Estimates for ideal, clean interfaces

compound, functional, remark, interface separation energy [J m⁻²]
P6422 TaSi2(10-10)/Pm-3m ZrRu(100) stack, ML-predicted r2SCAN+rVV10, -, 5.14
P4/mbm YB4(110) on Amm2 BaTiO3(100), ML-predicted r2SCAN+rVV10, this method failed a lab check: work of separation, 2.68
R-3 Mo3Te4(01-12) on I-43d Y2C3(110), ML-predicted r2SCAN+rVV10, -, 1.59
Fm-3m LaS(100)/Pm-3m CuAu3(111) stack, ML-predicted r2SCAN+rVV10, -, 1.94
P63/mmc VP(10-10)/C2/c ZrMo2O8(11-1) stack, ML-predicted r2SCAN+rVV10, this method failed a lab check: work of separation, 0.94
I4/mmm Ca4As2O(001) on Fm-3m MnS(100), ML-predicted r2SCAN+rVV10, -, 0.73
Pm-3m SrMg(110)/Fm-3m Xe(110) stack, ML-predicted r2SCAN+rVV10, this method failed a lab check: work of separation, 0.15
P4/mbm YB4(001)/P4/nmm Ba2OTe(001) stack, ML-predicted r2SCAN+rVV10, this method failed a lab check: work of separation, 1.84